Task: estimate the ML-r2SCAN+rVV10 result for P63/mmc Hf(0001) on P3121 IrGe4(0001) (remark: this method failed a lab check).
Answer: interfacial work of separation 3.84 J/m²

Task: estimate the ML-r2SCAN+rVV10 result for monoclinic LaNbO4 (22-1) on an orthorhombic InGaN2 (100) [wurtzite (11-20)] substrate (remark: this method failed a lab check).
Answer: interfacial work of separation 1.76 J/m²